# Output of a DFT surrogate for possibly hypothetical materials (not first-principles results)

With ML-DFT-r2SCAN, we obtain for ordered Hf0.2Zr0.8Al0.2Ga1.8 (space group P1) an enthalpy of formation of -0.6 eV per atom.
With ML-DFT-r2SCAN, we obtain for Ca2VGe3 (space group P-1) an enthalpy of formation of -0.6 eV per atom.
With ML-r2SCAN+D4, we obtain for HfMo6S14I4Br2Cl6 (space group C2/m) an enthalpy of formation of -0.9 eV per atom.
With ML-DFT-r2SCAN, we obtain for Y3ZnSi2 (space group Pnma) an enthalpy of formation of -0.7 eV per atom.
Calculations on BeAu2SiTe4 (space group I222) with ML-DFT-r2SCAN yield an enthalpy of formation of -0.1 eV per atom.
With ML-SCAN, we obtain for NiSiO3 (space group Fddd) an enthalpy of formation of -2.2 eV per atom.
Calculations on HfSn7O16 (space group P2/m) with ML-DFT-HSE06 yield an enthalpy of formation of -1.9 eV per atom.
Calculations on CsAgSe (space group P4_12_12) with ML-DFT-r2SCAN yield an enthalpy of formation of -0.8 eV per atom.
With ML-r2SCAN+rVV10, we obtain for SrEuBr (space group P2_1/m) an enthalpy of formation of -1.3 eV per atom.
Calculations on CaLa2In4Sn2Ge3 (space group P4/mmm) with ML-DFT-r2SCAN yield an enthalpy of formation of -0.5 eV per atom.
Calculations on Fr3I2Cl (space group P-3m1) with ML-r2SCAN+rVV10 yield an enthalpy of formation of -1.9 eV per atom.
Calculations on Sr6Co3Pd3S10O5 (space group P1) with ML-r2SCAN+U yield an enthalpy of formation of -1.6 eV per atom.
With ML-DFT-r2SCAN, we obtain for Cs6GaSb3 (space group P2_1/m) an enthalpy of formation of -0.6 eV per atom.
With ML-DFT-r2SCAN, we obtain for SbCoSe2 (space group R-3m) an enthalpy of formation of -0.2 eV per atom.
Calculations on Sc2Sn3Cu (space group Cmcm) with ML-DFT-r2SCAN yield an enthalpy of formation of -0.4 eV per atom.
Calculations on NiPdB (space group P2_1/m) with ML-DFT-r2SCAN yield an enthalpy of formation of -0.2 eV per atom.
With ML-DFT-HSE06, we obtain for PrCuSbO (space group P4/nmm) an enthalpy of formation of -1.7 eV per atom.
With ML-DFT-r2SCAN, we obtain for Cu11As3 (space group Amm2) an enthalpy of formation of 0.0 eV per atom.
With ML-r2SCAN+rVV10, we obtain for ordered AgTe0.5Se0.5S (space group Cc) an enthalpy of formation of -0.1 eV per atom.
With ML-DFT-r2SCAN, we obtain for Dy5Ga3 (space group I4/mmm) an enthalpy of formation of -0.6 eV per atom.
Calculations on Sr5As3F (space group I4/mcm) with ML-r2SCAN+rVV10 yield an enthalpy of formation of -1.8 eV per atom.
With ML-DFT-r2SCAN, we obtain for ScCr2HfS6 (space group R3) an enthalpy of formation of -1.5 eV per atom.
Calculations on RhCo2Au (space group P4/mmm) with ML-DFT-r2SCAN yield an enthalpy of formation of 0.1 eV per atom.
Calculations on Er2Hf2Zn10Si5Rh3 (space group C2/c) with ML-DFT-r2SCAN yield an enthalpy of formation of -0.6 eV per atom.